formula, space group, functional, result
Sr2P2S6, P21/c, ML-hybrid DFT (HSE06), electronic part of the relative permittivity (εel) 4.38
Cu₂InAlSe₄, "I4̄2m, No. 121", ML-DFT (r2SCAN), electronic part of the relative permittivity (εel) 8.7
MgZnGa₂Sn₂P₆, "Cm, No. 8", ML-DFT (r2SCAN), electronic part of the relative permittivity (εel) 9.3
ZnSO₄, "Pnma, No. 62", ML-DFT (r2SCAN), electronic part of the relative permittivity at the r²SCAN level 2.89
TlP2O6, P-31m, ML-DFT (r2SCAN), electronic part of the relative permittivity (εel) 3.60
SnGe₃S₆, "P2₁, No. 4", ML-hybrid DFT (HSE06), electronic part of the relative permittivity (εel) 6.39
Ra₂UCr₂Si₂O₁₃, "P1̄, No. 2", ML-hybrid DFT (HSE06), electronic part of the relative permittivity (εel) 3.88
Lu3RhO6, R-3, ML-DFT (r2SCAN), electronic part of the relative permittivity (εel) 4.77